Approximate values from a learned model for real and hypothetical materials (not simulated directly).

We ran ML-r²SCAN with HSE06 band edges on Sc3RuC4/Ge(111) (remark: this method failed a lab check) and found that its electron barrier is 0.46 eV.